These calculated values have been blurred a little, so none is exact

formula, symmetry, system, functional, remark, result
α-quartz SiO2, P3221, F on O's site next to P on Si's site, approximate HSE06, the host may rearrange around F_O(0), charge-neutral pair binding energy 4.53 eV
3C-SiC, -, Al on Si's site next to C on Si's site, approximate HSE06, Al_Si(0) may not be converged, charge-neutral pair binding energy 0.68 eV
monoclinic HfO2, -, Si_Hf-V_Hf complex, approximate HSE06, the host may rearrange around Si_Hf–v_Hf(0); Si_Hf–v_Hf can rearrange into a lower defect; the host may rearrange around v_Hf(0), neutral complex dissociation energy 1.01 eV
hexagonal GaN, -, Sc_Ga substitutional defect in the first coordination shell of the Ga_i defect, approximate HSE06, the host may rearrange around Sc_Ga–Ga_i(0), charge-neutral pair binding energy 0.54 eV